# Output of a DFT surrogate for known or invented materials

[ML-DFT-r2SCAN] InZnGa₂ (P4/mmm): abs. cross section per particle volume (small sphere in water, 700–1350 nm) = 0.728 μm²/μm³
[ML-DFT-r2SCAN] ScTi4Pt5 (P4/mmm): abs. cross section per particle volume (small sphere in water, 700–1350 nm) = 4.78 μm²/μm³
[ML-DFT-r2SCAN] Ga₂RhHf₆ (P-62m): abs. cross section per particle volume (small sphere in water, 700–1350 nm) = 6.00 μm²/μm³
[ML-DFT-r2SCAN] Y8GeMo3S3 (R-3m): abs. cross section per particle volume (small sphere in water, 700–1350 nm) = 6.15 μm²/μm³
[ML-DFT-r2SCAN] TiPd₄P₂In (P4/mmm): abs. cross section per particle volume (small sphere in water, 700–1350 nm) = 4.88 μm²/μm³
[ML-DFT-r2SCAN] Y6Rh2Au (Immm): abs. cross section per particle volume (small sphere in water, 700–1350 nm) = 5.31 μm²/μm³
[ML-DFT-r2SCAN] BaIr2GaSi (P4/nmm): abs. cross section per particle volume (small sphere in water, 700–1350 nm) = 5.56 μm²/μm³
[ML-DFT-r2SCAN] Ni₆Sr₂P (Fm-3m): abs. cross section per particle volume (small sphere in water, 700–1350 nm) = 6.74 μm²/μm³
[ML-DFT-r2SCAN] NiRu₃Sc₃ (Cmcm): abs. cross section per particle volume (small sphere in water, 700–1350 nm) = 3.74 μm²/μm³
[ML-DFT-r2SCAN] Mn₄ZrP₂ (Imma): abs. cross section per particle volume (small sphere in water, 700–1350 nm) = 4.58 μm²/μm³
[ML-DFT-r2SCAN] InSn5 (Cmmm): abs. cross section per particle volume (small sphere in water, 700–1350 nm) = 1.43 μm²/μm³
[ML-DFT-r2SCAN] ZrTe6Sn6 (Pmm2): abs. cross section per particle volume (small sphere in water, 700–1350 nm) = 2.63 μm²/μm³
[ML-DFT-r2SCAN] ZnIn₃ (Pm-3m): abs. cross section per particle volume (small sphere in water, 700–1350 nm) = 0.762 μm²/μm³
[ML-DFT-r2SCAN] Cr₂HfGeAs₄ (R3m): abs. cross section per particle volume (small sphere in water, 700–1350 nm) = 5.04 μm²/μm³
[ML-DFT-r2SCAN] InCu₄Y₂As₃ (P-4m2): abs. cross section per particle volume (small sphere in water, 700–1350 nm) = 5.86 μm²/μm³
[ML-DFT-r2SCAN] Al₃RhLa₃Ge₂ (P3m1): abs. cross section per particle volume (small sphere in water, 700–1350 nm) = 3.54 μm²/μm³